ML-r2SCAN+rVV10 gives Rb2RuI6 [Fm-3m] an E_f of -0.83 eV per atom.